Estimates, from a fitted model

Columns: ML-estimated band gap [eV]; ML-estimated Debye temperature [K]; ML-estimated bulk modulus [gigapascals]
Br0.9Cl0.1 (Cmce), 2.1, 117, 8.1
Sr₂Mg₀.₂Ni₀.₈B₂O₆, 4.3, 512, 108
orthorhombic LiCa₂Nb₃O₁₀ (Pna2₁), 3.9, 484, 112
CdNi₂O₄, 0.9, 370, 167
Mn0.04Zn0.96Sb2O6, 3.1, 537, 193
Ga0.68In0.32As0.5Sb0.5, 0.54, 265, 63
CH₄N₂S₀.₃O₀.₇, 5.3, 275, 10.4
EuAg₂SnS₄, 1.9, 189, 42.2
HgAlMnO₄, 2.2, 348, 128
Mn1.7Zn0.3P2O7, 5.6, 528, 104
Bi₂Te₁.₂S₁.₈, 0.27, 179, 40.7
Ga₀.₉₉₉Sr₀.₀₀₁N, 3.4, 633, 205
HfS₁.₇₉Te₀.₂₁, 1.1, 223, 38.5
In₈S₁.₇₆Te₁₃.₂₄, 1.0, 161, 24.4
Al₀.₅₁Ga₀.₄₉N, 4.6, 751, 207
Al₀.₄₅Cd₀.₅₅As₀.₅₈Te₀.₄₂, 1.7, 227, 58
CuInSe₁.₈₅S₀.₁₅, 1.0, 226, 58
Na₉Bi₁₃O₂₄, 2.7, 229, 38.9
Ca3V3FO10, 3.2, 459, 78
Cs3.6K0.4HgSe4HO0.5, 1.7, 120, 15.8
RuH₄Se₂O₁₀, 2.3, 303, 26.4
Sb₁.₉₂Bi₀.₀₈Se₃, 1.1, 176, 31.7
cubic Rb₂LiBiCl₆ (Fm3̄m), 3.3, 182, 20.8
Zn7Te4Ir2Se6, 1.1, 225, 57